Output of a DFT surrogate for materials that may not exist (not calculations).

Bi2Te2Se (0001) on top of ZnTe (100); ML-r²SCAN+rVV10 with HSE06 band edges; hole barrier from Bi2Te2Se into ZnTe -0.86 eV
BaAgSb (10-12) on top of CsICl2 (12-32); ML-r²SCAN+rVV10 with HSE06 band edges; hole barrier from BaAgSb into CsICl2 2.56 eV
Li2Te (110) on top of CsO (011), lattice match 2; ML-r²SCAN+rVV10 with HSE06 band edges; hole barrier from Li2Te into CsO -1.91 eV
P (010) on top of CuGaSe2 (101); ML-r²SCAN+rVV10 with HSE06 band edges; hole barrier from P into CuGaSe2 0.75 eV
YTaO4 (11-1) on top of Ba2SnO4 (001); ML-r²SCAN+rVV10 with HSE06 band edges; hole barrier from YTaO4 into Ba2SnO4 -0.64 eV
ScAlN2 (100) [wurtzite (11-20)] on top of LaCuO2 (01-12); ML-r²SCAN+rVV10 with HSE06 band edges; hole barrier from ScAlN2 into LaCuO2 0.61 eV
Sm2O2Te (103) on top of tetragonal BaTiO3 (210); ML-r²SCAN+rVV10 with HSE06 band edges (remark: 4f levels left out); hole barrier from Sm2O2Te into BaTiO3 2.17 eV
I-4 ZnAl2Se4(100) on R3m InGaZnO4(11-20); ML-r²SCAN+rVV10 with HSE06 band edges; hole barrier from ZnAl2Se4 into InGaZnO4 -0.32 eV